A fitted model's guesses for real and hypothetical materials (not simulated directly)

GaSeBr (P3m1) | ML-HSEsol | mean atomic volume: 27.5 Å³ per atom
Rh12Na2Ge7 (P-6) | ML-DFT-r2SCAN | mean atomic volume: 15.3 Å³ per atom
Ba2Se3O8 (R-3m) | ML-DFT-HSE06 | mean atomic volume: 19.2 Å³ per atom
NiRh4Cu5 (P4/mmm) | ML-DFT-r2SCAN | mean atomic volume: 12.3 Å³ per atom
Ag2RhTa (F-43m) | ML-DFT-r2SCAN | mean atomic volume: 16.4 Å³ per atom
HfZnCdCo3 (P-1) | ML-DFT-r2SCAN | mean atomic volume: 14.5 Å³ per atom
TiTlKO3 (Pbcm) | ML-DFT-r2SCAN | mean atomic volume: 17.8 Å³ per atom
SnCr2ZnO6 (P-1) | ML-r²SCAN+rVV10 | mean atomic volume: 10.6 Å³ per atom
Mg5Pd2Al (P63/mmc) | ML-DFT-r2SCAN | mean atomic volume: 18.6 Å³ per atom
Ni2In3P2 (Cmcm) | ML-DFT-r2SCAN | mean atomic volume: 18.5 Å³ per atom
Au2PtSc3 (Cmmm) | ML-DFT-r2SCAN | mean atomic volume: 18.8 Å³ per atom
SrSc2(SeO3)4 (P1) | ML-DFT-r2SCAN | mean atomic volume: 15.0 Å³ per atom
Al6BeAs4Te4 (F-43m) | ML-r²SCAN+rVV10 | mean atomic volume: 25.4 Å³ per atom
DyCsTe4 (P4/nbm) | ML-r²SCAN+rVV10 | mean atomic volume: 36.6 Å³ per atom
AlAg3Ca4 (Pmm2) | ML-DFT-r2SCAN | mean atomic volume: 27.2 Å³ per atom
YbRbS2 (R-3m) | ML-r²SCAN+rVV10 | mean atomic volume: 26.9 Å³ per atom
Ir3BaGe2 (Imma) | ML-DFT-r2SCAN | mean atomic volume: 18.6 Å³ per atom
BaSn2CoTe6 (P-3m1) | ML-DFT-r2SCAN | mean atomic volume: 33.5 Å³ per atom
Se2S3 (P21) | ML-r²SCAN+rVV10 | mean atomic volume: 27.2 Å³ per atom
SnAlNaF6 (P312) | ML-DFT-r2SCAN | mean atomic volume: 14.0 Å³ per atom
Pu2N2Te (P-3m1) | ML-DFT-r2SCAN | mean atomic volume: 19.5 Å³ per atom
VIn4 (Fmmm) | ML-DFT-r2SCAN | mean atomic volume: 23.1 Å³ per atom
BiSbPt2 (Fmm2) | ML-DFT (LDA) | mean atomic volume: 20.8 Å³ per atom
Sn7Ag14Cd2Sr8BaS32 (P1) | ML-HSE06+D3 | mean atomic volume: 23.6 Å³ per atom